Properties predicted by machine learning for known or invented materials (not first-principles results):

Q: What does ML-r2SCAN give for CaZn2Al4 in Cmmm?
A: The ωp is 6.5 eV.